Output of a DFT surrogate for real and hypothetical materials.

## orthorhombic La4O4Se3(100) on cubic Ge(110), lattice match 3
ML-r2SCAN+rVV10 with HSE06 band edges results
hole barrier from the film into the substrate: -1.54 eV

## P42/mnm GeO2(100) on F-43m ScNiBi(100)
ML-r2SCAN+rVV10 with HSE06 band edges results
hole barrier from the film into the substrate: -3.89 eV

## trigonal Ge2Sb2Te5(0001) on orthorhombic PbCl2(001)
ML-r2SCAN+rVV10 with HSE06 band edges results
hole barrier from the film into the substrate: 2.56 eV

## hexagonal InN(10-10) on orthorhombic KAuO2(011)
ML-r2SCAN+rVV10 with HSE06 band edges results
hole barrier from the film into the substrate: 1.15 eV

## cubic CdSe(110) on rhombohedral RbTmS2(10-14)
ML-r2SCAN+rVV10 with HSE06 band edges results
remark: 4f levels left out
hole barrier from the film into the substrate: 0.28 eV

## hexagonal WSe2(0001) on tetragonal CuGaS2(110), lattice match 2
ML-r2SCAN+rVV10 with HSE06 band edges results
hole barrier from the film into the substrate: 0.86 eV

## orthorhombic Ca2Ge(100) on rhombohedral MgAl2Se4(0001)
ML-r2SCAN+rVV10 with HSE06 band edges results
hole barrier from the film into the substrate: 2.11 eV

## P63mc GaN(11-20) on C2/c LaNbO4(110), fit 2
ML-r2SCAN+rVV10 with HSE06 band edges results
hole barrier from the film into the substrate: 1.14 eV